Compound	Space group	Method	εs
Ca₃Cl₃P	P3	ML-r²SCAN and r²SCAN+rVV10	9.7
FHZn	P-3m1	ML-r²SCAN+rVV10 and HSE06	7.2
Cu₂HgSSe₃Si	Cm	ML-r²SCAN and r²SCAN+rVV10	15.1
O₆Sb₂WZn	P-1	ML-r2SCAN meta-GGA	19.7
indium gallium phosphide (In₇GaP₈)	F-43m	ML-r²SCAN and r²SCAN+rVV10	12.5
BrH₃Sr₂	P-3m1	ML-r²SCAN and HSE06	10.7
GeKMoO₈Sm	P-1	ML-r2SCAN meta-GGA	9.0
PmMg4Bi7O16	I41md	ML-r2SCAN meta-GGA	33.9
tricalcium arsenate (Ca₃(AsO₄)₂)	P-3	ML-r2SCAN meta-GGA	13.9
lithium barium scandium telluride (LiBaScTe₃)	Cmcm	ML-r²SCAN+rVV10	18.5
LiSTeY	P2₁	ML-r²SCAN and r²SCAN+rVV10	13.5
mercury palladium fluoride (HgPdF₆)	R-3	ML-r2SCAN meta-GGA	7.1